Machine-learning estimates, not calculations

Compound, Theory, Separation work [J/m^2]
Fd-3m ZrW2(110) on Fm-3m NdTe(100), ML-estimated r2SCAN+rVV10, 2.3
Co2MnAl (110) covered by YGe (010), ML-estimated r2SCAN+rVV10, 2.9
AlN (10-10) covered by RuGe (100), ML-estimated r2SCAN+rVV10, 2.2
TaSi2 (10-10) covered by ZrMo2 (111), ML-estimated r2SCAN+rVV10, 5